Estimated by a model fitted to DFT

Crystal  Space group  System  Functional  Remark  Result
zinc-blende GaP  F-43m  Ti substituting for Ga and a vacancy on the P sublattice side by side  ML-estimated HSE06  shallow levels aren't counted  energy of the -1/-2 transition below the conduction band bottom 0.54 eV
4H-SiC  P63mc  F_Si-F_i complex  ML-predicted HSE06  shallow levels aren't counted  depth of the 0/-1 level below the CBM 0.51 eV